Machine-learning estimates for possibly hypothetical materials

formula; space group; case; method; remark; result
amorphous Sb20Ga8Si3Se69; -; -; ML-r2SCAN+D3; a learned potential made the glass; energy of formation (E_form) -0.21 eV/atom
(HfO₂)₀.₆₉₅(SiO₂)₀.₂₃₅(Li₂O)₀.₀₇ glass; -; -; ML-r2SCAN+rVV10; a learned potential made the glass; ρ 7.26 g/cm3
cubic cerium iridium silicide (CeIrSi); P2₁3, no. 198; migration of the Ir vacancy, path: the easiest; ML-r2SCAN on a learned potential's paths; -; diffusion barrier 1.87 eV
Ti₂AlC/4H-SiC(0001) interface; -; -; ML-DFT (r2SCAN); -; interfacial energy -1.07 J/m²